a-Ti0.7Y0.3O1.85/Ge gate stack by ML-r²SCAN with hybrid band edges (remark: a learned potential made the glass; this method failed a lab check) -> conduction band offset (Ti0.7Y0.3O1.85 minus Ge) 1.5 eV
a-Al0.9Nd0.1O1.09N0.27/Ge gate stack by ML-r²SCAN with hybrid band edges, after melting in r²SCAN (remark: this method failed a lab check; 4f levels left out) -> conduction band offset (Al0.9Nd0.1O1.09N0.27 minus Ge) 2.5 eV
a-Al0.6Sr0.4O1.3/GaN gate stack by ML-r²SCAN with hybrid band edges (remark: a learned potential made the glass; this method failed a lab check) -> conduction band offset (Al0.6Sr0.4O1.3 minus GaN) 2.1 eV
amorphous Nd2O3 on InGaSb2 by ML-r²SCAN with hybrid band edges (remark: a learned potential made the glass; this method failed a lab check; 4f levels left out) -> conduction band offset (Nd2O3 minus InGaSb2) 2.6 eV
amorphous Al0.7La0.3O1.5 on GaN by ML-r²SCAN with hybrid band edges (remark: a learned potential made the glass; this method failed a lab check) -> conduction band offset (Al0.7La0.3O1.5 minus GaN) 2.3 eV
a-B0.8Hf0.2O1.37N0.15/4H-SiC gate stack by ML-r²SCAN with hybrid band edges (remark: a learned potential made the glass; this method failed a lab check) -> conduction band offset (B0.8Hf0.2O1.37N0.15 minus 4H-SiC) 2.4 eV
a-Al0.8Ga0.2O1.5/ML MoS2 gate stack by ML-r²SCAN with hybrid band edges (remark: a learned potential made the glass; this method failed a lab check) -> conduction band offset (Al0.8Ga0.2O1.5 minus MoS2) 1.6 eV
amorphous Hf2Ta2O9 on SiGe3 by ML-r²SCAN with hybrid band edges (remark: a learned potential made the glass; this method failed a lab check) -> conduction band offset (Hf2Ta2O9 minus SiGe3) 1.7 eV
a-Lu0.9Al0.1O1.5/4H-SiC gate stack by ML-r²SCAN with hybrid band edges (remark: a learned potential made the glass; this method failed a lab check) -> conduction band offset (Lu0.9Al0.1O1.5 minus 4H-SiC) 0.1 eV
a-Hf0.9Si0.1O2/ML WSe2 gate stack by ML-r²SCAN with hybrid band edges (remark: a learned potential made the glass; this method failed a lab check) -> conduction band offset (Hf0.9Si0.1O2 minus WSe2) 1.5 eV
amorphous In0.8Si0.2O1.37N0.15 on monolayer WSe2 by ML-r²SCAN with hybrid band edges (remark: a learned potential made the glass; this method failed a lab check) -> conduction band offset (In0.8Si0.2O1.37N0.15 minus WSe2) -1.1 eV
a-B0.6Si0.4O1.24N0.31/GaN gate stack by ML-r²SCAN with hybrid band edges (remark: a learned potential made the glass; this method failed a lab check) -> conduction band offset (B0.6Si0.4O1.24N0.31 minus GaN) 4.2 eV
a-Ga0.5Si0.5O1.07N0.46/SiGe3 gate stack by ML-r²SCAN with hybrid band edges (remark: a learned potential made the glass; this method failed a lab check) -> conduction band offset (Ga0.5Si0.5O1.07N0.46 minus SiGe3) 1.5 eV
a-Si0.6Ba0.4O1.6/3C-SiC gate stack by ML-r²SCAN with hybrid band edges (remark: a learned potential made the glass; this method failed a lab check) -> conduction band offset (Si0.6Ba0.4O1.6 minus 3C-SiC) 3.2 eV
amorphous Zr0.6Sn0.4O2 on 4H-SiC by ML-r²SCAN with hybrid band edges (remark: a learned potential made the glass; this method failed a lab check) -> conduction band offset (Zr0.6Sn0.4O2 minus 4H-SiC) -0.5 eV
a-Tb2O3/In2AsP gate stack by ML-r²SCAN with hybrid band edges (remark: a learned potential made the glass; this method failed a lab check; 4f levels left out) -> conduction band offset (Tb2O3 minus In2AsP) 2.6 eV